Q: What does an ML model of a dielectric-dependent hybrid + spin-orbit coupling give for the junction between Ca0.5Pb0.5Zr0.75Sn0.25O3 and SrZrO3 on PbZrO3(001) (remark: this method failed a lab check)?
A: The VBO (Ca0.5Pb0.5Zr0.75Sn0.25O3 relative to SrZrO3) is 1.32 eV.

Task: estimate the ML model of a dielectric-dependent hybrid + spin-orbit coupling result for the junction between β-Al1.5Ga0.5O3 and β-Al0.5In0.25Ga1.25O3 on β-Al0.25Ga1.75O3(−201) (remark: this method failed a lab check).
Answer: VBO (β-Al1.5Ga0.5O3 relative to β-Al0.5In0.25Ga1.25O3) -0.53 eV

Q: What does an ML model of a dielectric-dependent hybrid + spin-orbit coupling give for the junction between SrZr0.25Hf0.75O3 and BiIn0.5Y0.5O3 on LaBiO3(001) (remark: this method failed a lab check)?
A: The VBO (SrZr0.25Hf0.75O3 relative to BiIn0.5Y0.5O3) is -1.15 eV.

Task: estimate the ML model of a dielectric-dependent hybrid + spin-orbit coupling result for the junction between BaTiO3 and LaScO3 on PbHf0.25Ti0.75O3(001) (remark: this method failed a lab check).
Answer: VBO (BaTiO3 relative to LaScO3) 0.23 eV

Q: What does an ML model of a dielectric-dependent hybrid + spin-orbit coupling give for KTaO3/SrSnO3 on PbTiO3(001) (remark: this method failed a lab check)?
A: The VBO (KTaO3 relative to SrSnO3) is 0.43 eV.

Q: What does an ML model of a dielectric-dependent hybrid + spin-orbit coupling give for the junction between β-AlGaO3 and β-Al1.5Ga0.5O3 on β-Al0.5Ga1.5O3(010) (remark: this method failed a lab check)?
A: The VBO (β-AlGaO3 relative to β-Al1.5Ga0.5O3) is 0.13 eV.

Q: What does an ML model of a dielectric-dependent hybrid + spin-orbit coupling give for the junction between β-AlGaO3 and β-Al0.75Ga1.25O3 on β-Al1.5In0.5O3(001) (remark: this method failed a lab check)?
A: The VBO (β-AlGaO3 relative to β-Al0.75Ga1.25O3) is -0.06 eV.

Task: estimate the ML model of a dielectric-dependent hybrid + spin-orbit coupling result for the junction between β-Al0.5In0.5GaO3 and β-In0.5Ga1.5O3 on β-Al0.75Ga1.25O3(010) (remark: this method failed a lab check).
Answer: VBO (β-Al0.5In0.5GaO3 relative to β-In0.5Ga1.5O3) 0.18 eV